Output of a DFT surrogate.

compound	theory	remark	elastic modulus (E) [GPa]
glassy Te-Ge-Se (44 at.% Ge and 9 at.% Se, balance Te)	ML-r2SCAN+rVV10	a learned potential made the glass	26.5
glassy niobium hafnium oxide (Nb0.62Hf0.38O2.31)	ML-r2SCAN+rVV10	a learned potential made the glass	90
amorphous Al74Si15Mg11 oxide	ML-r2SCAN+rVV10	a learned potential made the glass	137
glassy niobium magnesium hafnium oxide (Nb0.76Mg0.13Hf0.11O2.25)	ML-r2SCAN+rVV10	a learned potential made the glass	80
glassy ZrSrLaON (24.9 at.% Zr, 10.2 at.% Sr, 5.7 at.% La, 40.2 at.% O and 18.9 at.% N)	ML-r2SCAN+rVV10	a learned potential made the glass	97
glassy As-Te-S-In (26 at.% Te, 9 at.% S and 6 at.% In, balance As)	ML-r2SCAN+rVV10	a learned potential made the glass	24.3
glassy B-Fe-Co (37 at.% Fe and 22 at.% Co, balance B)	ML-DFT-r2SCAN	a learned potential made the glass; the modulus is about 15% above a fully relaxed glass's	225
glassy zinc lanthanum oxide (Zn0.88La0.12O1.06)	ML-r2SCAN+rVV10	a learned potential made the glass	84
glassy hafnium strontium lanthanum oxide (Hf0.58Sr0.27La0.15O1.655)	ML-r2SCAN+rVV10	a learned potential made the glass	98
glassy C-H-Si-O (16 at.% H, 15 at.% Si and 10 at.% O, balance C, 1.950 g/cm3)	ML-r2SCAN+rVV10	a learned potential made the glass	111
glassy IGTO (Sn:Ga:In = 46:42:12)	ML-r2SCAN+rVV10	a learned potential made the glass	127
glassy lanthanum tellurium titanium oxide (La0.48Te0.43Ti0.09O1.76)	ML-r2SCAN+rVV10	a learned potential made the glass	54